# ML estimates for known or invented materials (not simulated directly)

orthorhombic Y3TiO4 (space group Cmmm); ML-r2SCAN; vibrational free energy (50 K) 52.9 meV/atom